Predictions of a model fitted to DFT (not calculations).

Ni3AlH [#221] by ML-r2SCAN → absolute spin polarisation at the Fermi level 3.3 %
Na6MgO4 [#186] by ML-r2SCAN → density of states effective mass of holes 15.0 m₀
Mg3Pd2ZnIn3 [#189] by ML-r2SCAN → N(E_F) 0.288 per eV per atom
Sc7Rh3C2 [#65] by ML-r2SCAN → intensity reflection coefficient at 650 nm 47.7 %
Ca2La2Y2In3Ga3Pd8 [#107] by ML-r2SCAN → interband contribution to ε_2 at 1.25 eV 23.9
Li2TiCl6 [R-3] by ML-r2SCAN+rVV10 shifted to the HSE06 gap → optical absorption edge at 10 μm⁻¹ (direct transitions only) 3.63 eV
Sr2Co3Au [#69] by ML-r2SCAN → imaginary permittivity ε″ at 633 nm 16.2
Sr2Ge3O8 [#14] by ML-r2SCAN → elastic stiffness C11 102 GPa
LiCrTi2N4 [#74] by ML-r2SCAN → absolute spin polarisation at the Fermi level 0.2 %
Rh2Bi3 [#167] by ML-r2SCAN → interband contribution to ε_2 at 2 eV 21.9
BeW2SeS3 [#10] by ML-r2SCAN → magnetization M 0.000 Bohr magnetons per atom
Pcca BiGaO3(010) on R-3m RbLaO2(10-14) by ML-r2SCAN+rVV10 → minimum distance across the interface d_min 2.29 Å